Surrogate-model predictions

ML-estimated r2SCAN+rVV10 predicts that a hexagonal AlN(11-20)/tetragonal ZnGa2S4(100) junction has a work of separation of 0.58 J/m².
ML-estimated r2SCAN+rVV10 predicts that a hexagonal WC(10-10)/NiAs-type RhTe(10-10) junction has a work of separation of 2.16 J/m².
ML-estimated r2SCAN+rVV10 predicts that La(001) on an IrO2(101) substrate (remark: this method has passed no lab check, and failed one on pairs that react) has a work of separation of 4.96 J/m².
ML-estimated r2SCAN+rVV10 predicts that a hexagonal MnAs(10-10)/hexagonal Zr(0001) junction has a work of separation of 3.05 J/m².
ML-estimated r2SCAN+rVV10 gives a cubic Mo3Ge(100)/trigonal HfTe2(0001) junction a work of separation of 1.55 J/m².
ML-estimated r2SCAN+rVV10 predicts that an AuCu3-type TmIn3(111)/cubic Laves phase PrPt2(111) junction has a work of separation of 2.59 J/m².
ML-estimated r2SCAN+rVV10 predicts that a cubic Fe4N(110)/trigonal Sm2O2Se(01-11) junction (remark: this method failed a lab check: work of separation) has a work of separation of 2.04 J/m².
ML-estimated r2SCAN+rVV10 gives Fd-3m HfMo2(110) on Fm-3m Pd(111) a work of separation of 5.21 J/m².
ML-estimated r2SCAN+rVV10 gives a cubic Fe(100)/monoclinic Co2Al9(001) junction a work of separation of 4.21 J/m².
ML-estimated r2SCAN+rVV10 gives an orthorhombic SiSe2(010)/cubic InAs(100) junction a work of separation of 0.38 J/m².
ML-estimated r2SCAN+rVV10 gives P63/mmc TaS2(0001) on R-3c InF3(11-20) (remark: this method failed a lab check: work of separation) a work of separation of 0.24 J/m².
ML-estimated r2SCAN+rVV10 gives a cubic Sc3InN(110)/hexagonal NiSb(10-11) junction a work of separation of 2.78 J/m².
ML-estimated r2SCAN+rVV10 gives a hexagonal MoC(10-11)/L12 ThRh3(111) junction a work of separation of 3.79 J/m².
ML-estimated r2SCAN+rVV10 predicts that a tetragonal Ga2AsP(001) [zincblende (100)]/cubic GaP(110) junction has a work of separation of 1.19 J/m².
ML-estimated r2SCAN+rVV10 predicts that a hexagonal SrPd5(0001)/α-Al(111) junction has a work of separation of 4.39 J/m².
ML-estimated r2SCAN+rVV10 predicts that a fcc Cu(100)/tetragonal CuAlSe2(103) junction (remark: this method failed a lab check: work of separation) has a work of separation of 1.63 J/m².